Co2NiC [Cmcm, No. 63]
functional: ML-r²SCAN
plasma frequency ωp: 3.25 eV

BaHfZr2B2C4 [Cmcm, No. 63]
functional: ML-r²SCAN
plasma frequency ωp: 3.10 eV

Ba5HfTaPd6 [Pmma]
functional: ML-r²SCAN
plasma frequency ωp: 2.45 eV

K3Y2Hf14Ta3Co3S33 [Amm2]
functional: ML-r²SCAN
plasma frequency ωp: 1.10 eV